Machine-learning estimates (not first-principles results).

According to ML-r2SCAN+rVV10, Th₄Co₃GeSb₉P [Imm2] has a shear modulus of 52 GPa. At the ML-DFT-r2SCAN level, a neutral S vacancy defect in Ag₂CdSiS₄ [Pna2₁] (S-rich) shows a formation energy of 2.35 eV. At the ML-DFT-r2SCAN level, CaTaAsO₆ [Pna2₁] (temperature: 300) shows a mean lattice thermal conductivity with one isotope of each element at 300 K by the Boltzmann equation in r2SCAN of 6.4 W/(m K). According to ML-DFT-r2SCAN, Hf₂WPd [P4/mmm] has a predicted band gap of 0.00 eV.